Estimated by a model fitted to DFT

InP (space group F-43m), -2 state of the C_P-V_P pair, zinc-blende by ML-HSE06 => long-range migration barrier 2.35 eV
Hf0.5Zr0.5O2 in hafnia's polar orthorhombic form, with Hf and Zr in alternate (001) planes, nearest-neighbor pair of Sr replacing a Hf atom and S replacing an O atom by ML-HSE06 => binding energy of the pair in charge state 0 1.26 eV
wurtzite ZnO, Fe_Zn-Mg_Zn pair by surrogate HSE06 => binding energy of the +1 complex 0.05 eV
anatase TiO2, nearest-neighbor pair of a Nb atom occupying a Ti site and Na at a Ti site by estimated HSE06 => neutral-state association energy 2.68 eV
monoclinic HfO2, B on Hf's site next to Y on Hf's site by ML-predicted HSE06 => binding energy (positive if they attract) (B_Hf(+1) + Y_Hf(0) → B_Hf–Y_Hf(+1)) 1.5 eV
bulk hexagonal BN, Be_B substitutional defect next to a single Sn atom replacing B by ML-predicted HSE06 (remark: shallow levels aren't counted) => location of ε(0/-2) above the valence band edge 4.3 eV
sapphire (Al2O3), Ca on Al's site next to interstitial O by ML-predicted HSE06 => binding energy associated with Ca_Al(-1) + O_i(+1) → Ca_Al–O_i(0) 1.32 eV
2H-WSe2 (space group P63/mmc), Na on W's site next to Nb on W's site by surrogate HSE06 => binding energy with pair and constituents neutral 0.74 eV
WS2 (space group P63/mmc), migration of interstitial Be, bulk 2H, charge +2 by estimated HSE06 => migration enthalpy 0.64 eV
MgO (space group Fm-3m), N on O's site next to interstitial F by ML-HSE06 => binding energy (positive if they attract) (Fermi level at the valence band's top) 2.29 eV
wurtzite AlN, nearest-neighbour pair of S on the N sublattice and Mn occupying one Al site by surrogate HSE06 (remark: shallow levels aren't counted) => transition level above valence band (+2/+1) 0.62 eV
zinc-blende SiGe, F interstitial and the Li-on-Si substitution on neighbouring sites, an ordered alloy by ML-HSE06 (remark: shallow levels aren't counted) => ε(0/-1) above the valence band maximum 0.48 eV